Estimated by a model fitted to DFT

tetragonal Gd₂BiO₂(103) on hexagonal Ti₂AlN(0001) was studied in estimated r2SCAN+rVV10, where its separation work equals 3.05 J/m^2.

cubic TmMg(110) on rhombohedral Sb(0001) was studied in estimated r2SCAN+rVV10, where its separation work equals 1.53 J/m^2.

hexagonal Ti₃AlC₂(0001) on tetragonal BaHBr(001) was studied in estimated r2SCAN+rVV10 (remark: this method failed a lab check: work of separation), where its separation work equals 0.8 J/m^2.

Within estimated r2SCAN+rVV10, orthorhombic GeS(100) on tetragonal ZrO₂(101) is found to have a separation work of 0.55 J/m^2.

Within estimated r2SCAN+rVV10, rhombohedral RbTbSe₂(101̄4) on cubic CeO₂(111) is found to have a separation work of 0.62 J/m^2.

Cmcm CaPtO3(011) on C2/m AlNbO4(110) was studied in estimated r2SCAN+rVV10, where its separation work equals 1.51 J/m^2.

P42/mnm IrO2(110) on P63/mmc Li3P(10-10) was studied in estimated r2SCAN+rVV10 (remark: this method failed a lab check: work of separation), where its separation work equals 1.95 J/m^2.

Within estimated r2SCAN+rVV10, TaN(112̄0) [P6̄2m] on rhombohedral Bi(011̄2) is found to have a separation work of 0.68 J/m^2.

Within estimated r2SCAN+rVV10, cubic Al(111) on cubic Li₂AgSb(110) (remark: this method failed a lab check: work of separation) is found to have a separation work of 1.07 J/m^2.

Fm-3m LaS(100) on Fdd2 Sr3As4(110) was studied in estimated r2SCAN+rVV10 (remark: this method failed a lab check: work of separation), where its separation work equals 0.95 J/m^2.

Within estimated r2SCAN+rVV10, cubic V₃Sb(110) on orthorhombic Cu₂GeTe₃(010) is found to have a separation work of 3.5 J/m^2.

P21/c Ca3WO6(010) on F-43m GaP(110) was studied in estimated r2SCAN+rVV10, where its separation work equals 1.36 J/m^2.